| Formula | Space group | Theory | Remark | R2SCAN gap with the coupling [eV] |
|---|---|---|---|---|
| monoclinic Rb$_2$HAsO$_4$·2H$_2$O | P2$_1$/c | ML-r2SCAN with spin–orbit coupling | - | 4.9 |
| KLiO | P4/nmm | ML-r2SCAN with spin–orbit coupling | - | 3.9 |
| monoclinic Ba3 Ge4 Nb4 O21 | C2/c | ML-r2SCAN with spin–orbit coupling | - | 3.4 |
| monoclinic F1 I2 Sm1 | C2/m | ML-r2SCAN with spin–orbit coupling | 4f levels left out | 2.8 |